Estimates for ideal, clean interfaces

cubic YbHg(100) on a cubic ZrMo2(110) substrate; ML-r2SCAN+rVV10; work of separation 2.81 J/m²
tetragonal CaGeN2(001) on a cubic Cu3NbS4(100) substrate; ML-r2SCAN+rVV10; work of separation 1.22 J/m²
tetragonal NbPd3(112) on a rhombohedral LaAlO3(10-11) substrate; ML-r2SCAN+rVV10 (remark: this method failed a lab check: work of separation); work of separation 1.67 J/m²
Fm-3m VN(100) on Pm-3m TiIr3(111); ML-r2SCAN+rVV10; work of separation 2.81 J/m²